Estimates, from a fitted model

Columns: ML-estimated band gap E_g [electron volts]; ML-estimated formation enthalpy [eV/atom]
TmV2Y0.8Bi0.2O8 | 3.33, -3.05
Cd0.55Al0.8Sb0.45Te0.2 | 1.10, -0.19
Ge1 Te3 Y1 | 0.91, -0.85
B1 I4 Rb1 | 3.46, -0.68
Ba5As2O10 | 4.66, -2.73
SbCoO | 0.73, -0.91
Cs2AgSbBr5.7I0.3 | 2.21, -1.21
Bi2.89La1.11Ti3O12 (bismuth lanthanum titanium oxide) | 3.57, -2.65
Ga1.2Bi0.8S3 (gallium bismuth sulfide) | 1.88, -0.66
GaSb0.01P0.99 | 2.21, -0.51
SrMn2O4 (strontium manganese oxide) | 2.17, -2.44
Ge2 N2 Ni1 S2 (space group C2/m, No. 12) | 1.75, -0.28
Li0.6Na1.4TeWO6 (space group P21/c, No. 14) | 3.86, -1.93
Bi1 Cu1 H1 Se1 | 0.80, -0.11
CsTi0.14W1.86O6 (cesium titanium tungsten oxide) (space group Fd-3m, No. 227) | 3.07, -2.32
As1 Nd1 O1 Sr1 (space group P4/nmm, No. 129) | 1.63, -2.43